Neural-network predictions for possibly hypothetical materials (not calculations).

Calculations on Rb2S11 in C2, No. 5 with ML-r2SCAN+rVV10 yield a G-modulus of 5 GPa.
Calculations on Gd3HfBi2 in P-4m2 with ML-r2SCAN+rVV10 yield a plasma frequency of 2.4 eV.
Calculations on Pb2Te3 in R-3m, No. 166 with ML-r²SCAN yield a G-modulus of 9 GPa.
With ML-r²SCAN, we obtain for Mo3Si on ZnS(001) a γ_int of 1.5 J m⁻².
With ML-HSE, we obtain for Cs4BeAs2 in R-3m, No. 166 an estimated energy band gap of 1.5 eV.
Calculations on Sr3Ni2Ge3 in Cmcm, No. 63 with ML-r²SCAN yield an E_form of -0.5 eV per atom.
Calculations on the interface between Au3Ta and a-HfSiO4 with ML-r²SCAN (remark: a learned potential made the glass) yield an unrelaxed work of separation of 0.4 J m⁻².
Calculations on Ca2NbO3(AsO4) in Cm, No. 8 with ML-r²SCAN yield a high-frequency dielectric constant ε∞ of 3.2.
Calculations on Al4Ge in R-3m, No. 166 with ML-GGA-PBEsol yield an E_form of 0.1 eV per atom.
Calculations on In(101) on Si-ended RuSi(111) (caesium chloride structure) with ML-r2SCAN+rVV10 (remark: this method failed a lab check) yield a work of separation W_sep of 1.8 J m⁻².
With ML-r²SCAN, we obtain for Pr2Rh2Cu in C2/c a G-modulus of 25 GPa.
Calculations on SrMo2(P2O7)2 in C2/c, No. 15 with ML-r2SCAN+U yield a bulk modulus B of 70 GPa.